Calculated results with some random noise added

approximate DFT-HSE06 gives Mg substituting for Ti next to an O vacancy in rutile TiO2 (remark: sensitive to the host's soft mode) a (1−/0) charge transition level below the CBM of 0.42 eV.
approximate DFT-HSE06 gives Mg on Hf's site next to N on O's site in monoclinic HfO2 (P21/c) (remark: Mg_Hf–N_O(+3) has rearranged away from the named sites) a (2+/3+) charge transition level below the CBM of 4.68 eV.
approximate DFT-HSE06 predicts that Zn on the Ga site next to an In vacancy in ZnGaInO4 (P2/m, No. 10) (ordered alloy) (remark: Zn_Ga–v_In(+1) can rearrange into a lower defect; the host may rearrange around Zn_Ga–v_In(+1); a lower state of Zn_Ga–v_In(+1) may be missing; Zn_Ga–v_In(0) can rearrange into a lower defect; the host may rearrange around Zn_Ga–v_In(0); Zn_Ga–v_In can rearrange into a lower defect) has a (0/1+) charge transition level below the CBM of 2.71 eV.
approximate DFT-HSE06 gives Ga on Hf's site next to interstitial H in HfZrO4 (Pc) (an ordered alloy) a (2−/0) charge transition level below the CBM of 1.62 eV.
approximate DFT-HSE06 predicts that B substituting for Si next to C substituting for Si in β-Si3N4 has a (0/1+) charge transition level below the CBM of 5.35 eV.
approximate DFT-HSE06 predicts that Mo substituting for Ga in beta-Ga2O3 has a (2+/3+) charge transition level below the CBM of 2.87 eV.
approximate DFT-HSE06 predicts that Zr substituting for Si next to a Li interstitial defect in alpha-quartz SiO2 (P3221, No. 154) has a (0/1+) charge transition level below the CBM of 1.91 eV.
approximate DFT-HSE06 predicts that P on N's site next to interstitial N in wurtzite GaN (P63mc) has a (0/1+) charge transition level below the CBM of 1.17 eV.
approximate DFT-HSE06 predicts that B substituting for Be next to a Be vacancy in bromellite (BeO) has a (3−/1−) charge transition level below the CBM of 1.67 eV.
approximate DFT-HSE06 gives Hf on Zr's site next to interstitial F in monoclinic ZrO2 (P21/c) (remark: Hf_Zr–F_i can rearrange into a lower defect) a (1−/0) charge transition level below the CBM of 3.51 eV.
approximate DFT-HSE06 predicts that Al substituting for Si next to B substituting for C in 3C-SiC has a (2−/1−) charge transition level below the CBM of -0.19 eV.
approximate DFT-HSE06 gives Si on Hf's site next to a vacancy of Hf in HfSiO4 (I41/amd) a (1−/0) charge transition level below the CBM of 5.83 eV.